compound; space group; case; method; total moment difference (final − initial) [Bohr magnetons]
Ba7Ta8O24; Pm-3m, no. 221; neutral oxygen vacancy (VO), O-rich regime; ML-r2SCAN meta-GGA; 0.0